## Ag2Al2O5 (C2/m)
ML-HSE06 results
predicted least direct gap with spin-orbit coupling: 1.29 eV